- NdMgGaB$_4$Ir$_5$ in #119: ML-r²SCAN elastic modulus c$_{13}$ 141 GPa
- VPrO$_4$ in #9: ML-r2SCAN+U elastic modulus c$_{13}$ 80 GPa
- VZr$_7$Ba$_{16}$O$_{32}$ in #123: ML-r²SCAN elastic modulus c$_{13}$ 66 GPa
- Hf3TaC4 in P4/m: ML-r²SCAN elastic modulus c$_{13}$ 133 GPa
- ZnCuY in #189: ML-r²SCAN elastic modulus c$_{13}$ 77 GPa
- Cs$_3$As$_2$Cl$_9$ in #62: ML-r2SCAN+rVV10 elastic modulus c$_{13}$ 10 GPa
- Co$_{10}$VPa in #187: ML-r²SCAN elastic modulus c$_{13}$ 120 GPa
- MnCrTe$_8$Ir$_2$ in #164: ML-r2SCAN+rVV10 elastic modulus c$_{13}$ 30 GPa
- CuInPd in #107: ML-r²SCAN elastic modulus c$_{13}$ 115 GPa
- SnRbAs in #156: ML-r2SCAN+rVV10 and r2SCAN elastic modulus c$_{13}$ 12 GPa
- Pd$_3$CaGe in #129: ML-r²SCAN elastic modulus c$_{13}$ 93 GPa
- AlZn$_3$Au$_4$Sc$_2$ in #60: ML-r²SCAN elastic modulus c$_{13}$ 97 GPa
- BiMg$_5$Ge$_4$ in #123: ML-r²SCAN elastic modulus c$_{13}$ 42 GPa
- Sc$_2$Cu$_4$Y$_3$ in #12: ML-r²SCAN elastic modulus c$_{13}$ 53 GPa
- SrLa2Ag2 in Cmcm: ML-r²SCAN elastic modulus c$_{13}$ 25 GPa
- AuNb$_2$C in #166: ML-r²SCAN elastic modulus c$_{13}$ 149 GPa
- ZrY$_3$P$_4$ in #65: ML-r²SCAN elastic modulus c$_{13}$ 61 GPa
- Ni2AgAl in P4/mmm: ML-r²SCAN elastic modulus c$_{13}$ 143 GPa
- RhC$_3$NH$_4$I in #2: ML-r2SCAN+rVV10 elastic modulus c$_{13}$ 9 GPa
- Ba2RhCu in P63/mmc: ML-r2SCAN+rVV10 elastic modulus c$_{13}$ 5 GPa
- BiPd$_{12}$Hf$_3$ in #123: ML-r²SCAN elastic modulus c$_{13}$ 133 GPa
- Zr$_2$Y$_2$O$_5$Se$_2$ in #10: ML-r²SCAN elastic modulus c$_{13}$ 70 GPa
- Bi$_4$InCa$_2$ in #139: ML-r2SCAN+rVV10 elastic modulus c$_{13}$ 28 GPa
- FeBiSr$_2$S$_5$ in #62: ML-r2SCAN+rVV10 elastic modulus c$_{13}$ 27 GPa